Estimates from a network trained on simulations for materials that may not exist.

Compound & Symmetry & System & Functional & Electron work function [eV] \\
\hline
monoclinic Tl$_{2}$NiGeO$_{5}$ & C2/m, No. 12 & (100) surface & ML-r2SCAN & 5.28 \\